Q: What does ML-r2SCAN+rVV10 give for amorphous Se-S-As-Te (30 at.% S, 24 at.% As and 12 at.% Te, balance Se) (remark: a learned potential made the glass)?
A: The mean coordination number ⟨r⟩ is 2.2.

Q: What does ML-r2SCAN+rVV10 give for amorphous Se-Si-Te (27 at.% Si and 22 at.% Te, balance Se) (remark: a learned potential made the glass)?
A: The mean coordination number ⟨r⟩ is 2.5.

Q: What does ML-r2SCAN+rVV10 give for amorphous Te-Ge-Sb-S (29 at.% Ge, 7 at.% Sb and 5 at.% S, balance Te) (remark: a learned potential made the glass)?
A: The mean coordination number ⟨r⟩ is 2.7.

Q: What does ML-DFT-r2SCAN give for amorphous Fe60B15Co12C13 (remark: a learned potential made the glass)?
A: The mean coordination number ⟨r⟩ is 11.6.